double perovskite Sr2ZnUO6, (1 0 -1) slab; ML-r2SCAN+U; specific surface energy 0.98 J m-2
a-SiCaBYON (18.7 at.% Si, 11.6 at.% Ca, 6.2 at.% B, 5 at.% Y, 43.9 at.% O and 14.6 at.% N); ML-r2SCAN+rVV10 (remark: a learned potential made the glass); energy of formation ΔEf -2.68 eV atom⁻¹
C14H20N6NiS4 [P-1]; ML-DFT (r2SCAN); electronic dielectric constant 3.35
Hf2N2S [P-3m1], S on N's site; ML-r2SCAN with HSE06 band edges (remark: further charges may be stable); donor level (+/0) above Ev 1.74 eV
Ni4GeTe3Pd6 [P2/m]; ML-DFT (r2SCAN); shear elastic modulus 31.7 GPa
CdCl2 [P63mc]; ML-r2SCAN+rVV10 (remark: without LO-TO splitting); maximum zone-center phonon frequency (no LO-TO splitting) 248 cm⁻¹
Cs4TlF5 [I4]; ML-DFT (r2SCAN) (remark: without LO-TO splitting); maximum zone-center phonon frequency (no LO-TO splitting) 255 cm⁻¹
amorphous SiO2/HfO2 with an oxide layer of Ac; ML-DFT (r2SCAN) (remark: a learned potential made the glass; this method failed a lab check; the HfO2 is largely crystalline); change in threshold voltage -0.599 V